Machine-learning estimates, not calculations

estimated r2SCAN+rVV10 gives the cubic dititanium carbide (111)/cubic ruthenium aluminide (100) interface an ideal work of separation of 6.12 J m⁻².

estimated r2SCAN+rVV10 gives the hexagonal Yb3Si5 (10-11)/tetragonal VNi3 (001) interface an ideal work of separation of 3.76 J m⁻².

estimated r2SCAN+rVV10 gives the orthorhombic Ba2ZnBi2 (010)/tetragonal strontium tungstate (101) interface an ideal work of separation of 0.62 J m⁻².

estimated r2SCAN+rVV10 predicts that Pm-3m NdHg(100) on Fm-3m Rh(111) has an ideal work of separation of 4.1 J m⁻².

estimated r2SCAN+rVV10 gives the cubic ceria (111)/monoclinic bismuth dioxide (111) interface an ideal work of separation of 1.72 J m⁻².

estimated r2SCAN+rVV10 gives the hexagonal scandium diboride (0001)/wurtz-stannite Cu2CdSiSe4 (110) interface (remark: this method failed a lab check: work of separation) an ideal work of separation of 2.11 J m⁻².

estimated r2SCAN+rVV10 gives the hexagonal dihafnium sulfide (0001)/monoclinic tantalum diarsenide (10-1) interface an ideal work of separation of 3.44 J m⁻².

estimated r2SCAN+rVV10 gives the tetragonal molybdenum disilicide (001)/tetragonal tungsten monoboride (112) interface an ideal work of separation of 3.58 J m⁻².